ML-DFT-r2SCAN gives Rh2Zn5 (R-3m) a resistivity ρ at 300 K of 14 μΩ-cm.
ML-DFT-r2SCAN gives La3ZnN (R-3c) a resistivity ρ at 300 K of 126 μΩ-cm.
ML-DFT-r2SCAN gives Ba2Co6Si (P-3m1) a resistivity ρ at 300 K of 57 μΩ-cm.
ML-DFT-r2SCAN gives SrIn5 (Immm) a resistivity ρ at 300 K of 32 μΩ-cm.
ML-DFT-r2SCAN gives Sc6AsSe2 (P2_1/c) a resistivity ρ at 300 K of 197 μΩ-cm.
ML-DFT-r2SCAN gives Ti4HfAg3 (Pmmm) a resistivity ρ at 300 K of 47 μΩ-cm.
ML-DFT-r2SCAN predicts that Zr4ZnSi8Ru7 (P-31m) has a resistivity ρ at 300 K of 65 μΩ-cm.
ML-DFT-r2SCAN predicts that BiScO2 (R-3m) has a resistivity ρ at 300 K of 13 μΩ-cm.